Calculated results with some random noise added

{"compound": "wurtzite AlN", "system": "Li on the Al site beside C in place of one N atom", "method": "approximate HSE06", "remark": "C_N–Li_Al can rearrange into a lower defect", "binding energy (attraction positive) for C_N(-1) + Li_Al(-2) → C_N–Li_Al(-3) [eV]": -1.54}
{"compound": "silicon", "system": "Te substituting for Si next to the Bi_Si substitutional defect", "method": "approximate HSE06", "binding energy (positive if they attract) (Bi_Si(+1) + Te_Si(+2) → Bi_Si–Te_Si(+3)) [eV]": -0.58}
{"compound": "litharge-type SnO", "system": "K at a site normally held by Sn and Ga substituting for Sn side by side", "method": "approximate HSE06", "complex binding energy for total charge -2 [eV]": -0.2}
{"compound": "β-Ga2O3", "space_group": "C2/m", "system": "interstitial H beside Cl on the O site", "method": "approximate HSE06", "binding energy of the neutral pair [eV]": -0.39}
{"compound": "zinc-blende InP", "system": "P_In-S_P pair", "method": "approximate HSE06", "complex binding energy with E_F at mid-gap [eV]": 0.3}
{"compound": "CaF2", "space_group": "Fm-3m", "system": "O replacing a F atom paired with a missing F atom", "method": "approximate HSE06", "binding energy (positive if they attract) (O_F(-1) + v_F(0) → O_F–v_F(-1)) [eV]": 0.05}
{"compound": "α-Al2O3", "system": "C at a site normally held by O paired with Ca at a site normally held by Al at nearest-neighbour distance", "method": "approximate HSE06", "remark": "the host may rearrange around C_O–Ca_Al(+3); C_O(+4) may not be converged", "fixed-charge binding energy (q = +3) [eV]": 3.1}
{"compound": "cubic BN", "system": "H atom at an interstitial site beside a H atom at an interstitial site", "method": "approximate HSE06", "binding energy (positive if they attract) (between neutral defects) [eV]": 4.03}
{"compound": "SiGe, ordered as zinc blende (the real alloy is random)", "system": "B substituting for Ge next to a C_Si substitution", "method": "approximate HSE06", "remark": "B_Ge–C_Si(-1) can rearrange into a lower defect; C_Si(0) can rearrange into a lower defect", "binding energy (positive if they attract) (Fermi level at the valence band's top) [eV]": -1.04}
{"compound": "Hf0.5Zr0.5O2 in hafnia's polar orthorhombic form, with Hf and Zr in alternate (001) planes", "system": "complex of Ga at a site normally held by Hf and Al substituting for Hf at nearest-neighbour separation", "method": "approximate HSE06", "remark": "the host may rearrange around Al_Hf–Ga_Hf(0)", "binding energy associated with Al_Hf(0) + Ga_Hf(0) → Al_Hf–Ga_Hf(0) [eV]": 1.43}
{"compound": "monoclinic ZrO2", "system": "nearest-neighbor pair of Si substituting for Zr and N at an O site", "method": "approximate HSE06", "remark": "the host may rearrange around N_O–Si_Zr(+7); N_O–Si_Zr(+7) may not be converged", "complex binding energy for total charge +7 [eV]": 1.91}
{"compound": "hexagonal La2O3", "space_group": "P-3m1", "system": "complex of nitrogen replacing an oxygen atom and a vacancy on the oxygen site", "method": "approximate HSE06", "remark": "a level of N_O–v_O may be missing", "defect-pair binding energy for N_O(0) + v_O(+2) → N_O–v_O(+2) [eV]": -0.02}
{"compound": "wurtzite GaN", "system": "C occupying one N site and the P-on-N substitution on neighbouring sites", "method": "approximate HSE06", "defect-pair binding energy for C_N(0) + P_N(+1) → C_N–P_N(+1) [eV]": 1.27}
{"compound": "wurtzite ZnO", "system": "In atom occupying a Zn site paired with a H interstitial", "method": "approximate HSE06", "neutral-state association energy [eV]": -0.02}
{"compound": "monoclinic HfO2", "system": "Cu at an interstitial site directly beside one In atom in place of a host Hf atom", "method": "approximate HSE06", "binding energy (positive if they attract) (In_Hf(-1) + Cu_i(+1) → In_Hf–Cu_i(0)) [eV]": 0.3}
{"compound": "cubic GaP", "system": "S at a site normally held by P in the first coordination shell of the P monovacancy", "method": "approximate HSE06", "remark": "S_P–v_P(-1) can rearrange into a lower defect; the host may rearrange around S_P–v_P(-1); S_P–v_P can rearrange into a lower defect; v_P can rearrange into a lower defect", "association energy for S_P(+1) + v_P(-2) → S_P–v_P(-1) [eV]": 1.59}
{"compound": "diamond-cubic Ge", "space_group": "Fd-3m", "system": "B on Ge's site next to Sn on Ge's site", "method": "approximate HSE06", "binding energy (positive if they attract) (between neutral defects) [eV]": -0.07}
{"compound": "bixbyite In2O3", "system": "N substituting for O adjacent to F on the O sublattice", "method": "approximate HSE06", "binding energy with pair and constituents neutral [eV]": 1.54}
{"compound": "4H-SiC", "space_group": "P6₃mc", "system": "vanadium-for-silicon substitution neighboring fluorine in an interstitial position", "method": "approximate hybrid DFT (HSE06)", "binding energy of the complex (isolated defects minus complex) for vanadium_Si⁻ + Fᵢ⁻ ⇌ (vanadium_Si–Fᵢ)²⁻ [eV]": 0.39}
{"compound": "alpha-quartz SiO2", "space_group": "P3221", "system": "As on the Si sublattice and interstitial O on neighbouring sites", "method": "approximate HSE06", "binding energy (positive if they attract) (Fermi level at mid-gap) [eV]": 3.3}
{"compound": "2H-MoS2", "space_group": "P63/mmc", "system": "nearest-neighbor pair of titanium replacing a molybdenum atom and nitrogen in place of one sulfur atom", "method": "approximate HSE06", "binding energy (positive if they attract) (N_S(0) + Ti_Mo(-1) → N_S–Ti_Mo(-1)) [eV]": 0.21}
{"compound": "β-Si3N4", "system": "first-neighbour pair formed by the C_Si substitutional defect and Al at a site normally held by Si", "method": "approximate HSE06", "binding energy (positive if they attract) (Al_Si(-1) + C_Si(0) → Al_Si–C_Si(-1)) [eV]": -0.07}
{"compound": "α-quartz GeO2", "system": "Y in place of one Ge atom beside a P atom occupying a Ge site", "method": "approximate HSE06", "remark": "Y_Ge can rearrange into a lower defect", "E_B (neutral) [eV]": 5.63}
{"compound": "orthorhombic Si2N2O", "system": "complex of B at a Si site and a missing O atom", "method": "approximate HSE06", "binding energy, neutral complex from neutral partners [eV]": 2.82}